# Output of a DFT surrogate for possibly hypothetical materials (not simulated directly)

crystal; symmetry; functional; ρ(300 K) [μΩ·cm]
Al1 N1 Ti1; P4/nmm, No. 129; ML-r2SCAN meta-GGA; 22.3
Ba1 Ga9 Pt2; P6/mmm, No. 191; ML-PBEsol+SOC; 48
Mg3In4RhAu2; Cm; ML-PBEsol+SOC; 15.2
Ga3 Ge1 O2 Sr6 Ti3; Cmmm, No. 65; ML-r2SCAN meta-GGA; 105